Rough figures, taken from calculations and perturbed at random

At the approximate HSE level, a defect pair of interstitial C and substitutional B in Si shows a binding energy (positive if they attract) (B_Si(-1) + C_i(0) → B_Si–C_i(-1)) of 0.68 eV.

At the approximate HSE level, a defect pair of Sc on the Zr site and Sc on the Zr site in baddeleyite (ZrO₂) shows a binding energy (positive if they attract) (between neutral defects) of 1.53 eV.

According to approximate HSE, a defect pair of Si on the Hf site and Si on the Hf site in monoclinic ordered Hf₀.₅Zr₀.₅O₂ (Pc) (ordered alloy) has a binding energy (positive if they attract) (Fermi level at mid-gap) of 0.31 eV.

At the approximate HSE level, a defect pair of S on the C site and B on the C site in 4H-SiC shows a binding energy (positive if they attract) (B_C(-1) + S_C(0) → B_C–S_C(-1)) of 0.24 eV.

At the approximate HSE level, B on Al's site next to interstitial N in wurtzite AlN (P63mc) (remark: the host may rearrange around B_Al–N_i(-3); B_Al–N_i(-3) may not be converged) shows a binding energy (positive if they attract) (Fermi level at the conduction band's bottom) of 1.22 eV.

At the approximate HSE level, a defect pair of a vacancy on the O sublattice and C on the O site in ferroelectric orthorhombic HfO₂ shows a transition level above valence band (+2/0) of 2.48 eV.

According to approximate HSE, a defect pair of interstitial H and Ge on the Si site in α-quartz SiO₂ has a binding energy (positive if they attract) (Ge_Si(0) + H_i(+1) → Ge_Si–H_i(+1)) of 0.32 eV.

According to approximate HSE, a defect pair of Sn on the Ga site and C on the Ga site in GaN has a binding energy (positive if they attract) (Fermi level at mid-gap) of -0.49 eV.